Task: estimate the ML-r2SCAN+rVV10 result for amorphous Al0.44Hf0.43Si0.13Ox (remark: a learned potential made the glass).
Answer: E_form -3.4 eV/atom

Task: estimate the ML-r2SCAN+rVV10 result for amorphous Ta67Al33 oxide (remark: a learned potential made the glass).
Answer: E_form -3.1 eV/atom

Q: What does ML-r2SCAN+rVV10 give for amorphous yttrium boron oxide (B/(Y+B) = 0.14) (remark: a learned potential made the glass)?
A: The E_form is -3.7 eV/atom.

Q: What does ML-r2SCAN+rVV10 give for amorphous Al52Hf38Ge10 oxide (remark: a learned potential made the glass)?
A: The E_form is -3.3 eV/atom.

Task: estimate the ML-r2SCAN+rVV10 result for amorphous Bi46Pb40Fe14 oxide (remark: a learned potential made the glass).
Answer: E_form -1.3 eV/atom

Task: estimate the ML-r2SCAN+rVV10 result for amorphous As28Se63Te9 (remark: a learned potential made the glass).
Answer: E_form 0.0 eV/atom

Q: What does ML-r2SCAN+rVV10 give for amorphous Ba0.72Al0.15Nb0.13Ox (remark: a learned potential made the glass)?
A: The E_form is -3.1 eV/atom.

Q: What does ML-r2SCAN+rVV10 give for amorphous Ti0.51B0.49Ox (remark: a learned potential made the glass)?
A: The E_form is -2.9 eV/atom.

Task: estimate the ML-r2SCAN+rVV10 result for amorphous zirconium hafnium oxynitride (Zr0.63Hf0.37ON0.667) (remark: a learned potential made the glass).
Answer: E_form -2.8 eV/atom

Q: What does ML-DFT-r2SCAN give for amorphous Mo43Zr42Cu5Si10 (remark: a learned potential made the glass)?
A: The E_form is 0.0 eV/atom.

Task: estimate the ML-r2SCAN+rVV10 result for amorphous Zn0.39Se0.24Te0.2Ge0.17 (remark: a learned potential made the glass).
Answer: E_form -0.4 eV/atom

Q: What does ML-r2SCAN+rVV10 give for amorphous Se0.29As0.27Sb0.24Te0.2 (remark: a learned potential made the glass)?
A: The E_form is 0.0 eV/atom.

Q: What does ML-r2SCAN+rVV10 give for amorphous Ti0.65Zr0.21Ta0.14Ox (remark: a learned potential made the glass)?
A: The E_form is -3.3 eV/atom.

Q: What does ML-r2SCAN+rVV10 give for amorphous SiNH (atomic ratio Si:N:H = 66:3:31, mass density 1.900 g cm⁻³) (remark: a learned potential made the glass)?
A: The E_form is 0.2 eV/atom.

Q: What does ML-r2SCAN+rVV10 give for amorphous B0.52Ti0.48Ox (remark: a learned potential made the glass)?
A: The E_form is -2.9 eV/atom.

Task: estimate the ML-r2SCAN+rVV10 result for amorphous Si0.4In0.4Zn0.13Ga0.07Ox (remark: a learned potential made the glass).
Answer: E_form -2.3 eV/atom

Task: estimate the ML-r2SCAN+rVV10 result for amorphous Te0.61Ga0.18Se0.18S0.03 (remark: a learned potential made the glass).
Answer: E_form -0.2 eV/atom

Task: estimate the ML-r2SCAN+rVV10 result for amorphous Sn0.61Al0.28Ga0.11Ox (remark: a learned potential made the glass).
Answer: E_form -2.1 eV/atom

Q: What does ML-r2SCAN+rVV10 give for amorphous Ta59La15Ge14Ga12 oxide (remark: a learned potential made the glass)?
A: The E_form is -2.9 eV/atom.

Q: What does ML-r2SCAN+rVV10 give for amorphous Ta64Mo17Ti14Si5 oxide (remark: a learned potential made the glass)?
A: The E_form is -2.9 eV/atom.

Q: What does ML-r2SCAN+rVV10 give for amorphous P0.48Lu0.29B0.16Al0.07Ox (remark: a learned potential made the glass)?
A: The E_form is -2.9 eV/atom.

Task: estimate the ML-r2SCAN+rVV10 result for amorphous Ti0.71La0.29Ox (remark: a learned potential made the glass).
Answer: E_form -3.5 eV/atom

Q: What does ML-r2SCAN+rVV10 give for amorphous B70H30 at 1.820 g/cm³ (remark: a learned potential made the glass)?
A: The E_form is 0.1 eV/atom.

Q: What does ML-r2SCAN+rVV10 give for amorphous Si52As48 oxide (remark: a learned potential made the glass)?
A: The E_form is -2.3 eV/atom.